Estimates, from a fitted model

For each compound: ML-estimated enthalpy of formation [eV per atom]; ML-estimated Debye temperature [K]; ML-estimated volume per atom V₀ [Å³ per atom]; ML-estimated bulk modulus [gigapascals]; ML-estimated shear modulus [GPa]
Mn4GeO9: -1.92 590 10.29 173 79
Br2O5: 0.03 220 15.94 17.1 11.4
SrTb2Se4: -2.20 230 27.1 58 28.3
Dy2Al2Ni10Ge11: -0.49 350 14.69 135 54
EuSI: -1.90 170 30.8 30.4 15.0
Cs6KTlPd3Br22: -1.14 110 34.3 12.4 5.7
K4Zn3Cl10: -1.88 210 26.8 18.4 8.9
Cd2SeO4: -1.25 260 14.74 65 21.4
CsBCl4: -1.64 130 30.4 8.7 3.87
Na3GeBH10: -0.18 350 10.94 16.4 9.8
Eu6Ga6BN11: -1.02 400 14.19 126 66
Bi2Te1.56Se1.44: -0.22 170 31.2 40.6 19.2
CSb2: 0.43 240 20.7 48.9 29.9
ZnH2: 0.04 330 11.14 23.2 15.6
Ca2C: -0.19 380 22.7 51 25.5
Ti2Zn2CdO7: -2.48 460 11.16 166 58